Surrogate-model predictions

α-Al2O3, Zn replacing an Al atom beside Fe on the Al site; ML-HSE06 (remark: shallow levels aren't counted); transition level above valence band (-2/-3): 7.93 eV
wurtzite GaN, Mn substituting for Ga next to the Se_N substitutional defect; ML-HSE06 (remark: shallow levels aren't counted); +2/+1 thermodynamic level (from VBM): 0.33 eV
4H-SiC, C on Si's site next to interstitial Cr; surrogate HSE06 (remark: shallow levels aren't counted); +1/0 level relative to the VBM: 2.34 eV
monoclinic Ga2O3, substitutional P on the Ga sublattice beside C substituting for O; ML-HSE06 (remark: shallow levels aren't counted); +2/+1 thermodynamic level (from VBM): 2.69 eV